ML estimates (not calculations).

With ML-DFT-r2SCAN, we obtain for Ni2SnO5 [P-1, triclinic] a bulk modulus B of 164 GPa.
With ML-DFT-r2SCAN, we obtain for Nb3AlB8 [P6/mmm, hexagonal] a bulk modulus B of 258 GPa.